ML-r2SCAN+rVV10 predicts that C30H16NiN6O2 in P-1 has a hole mass of 6.1 m_e.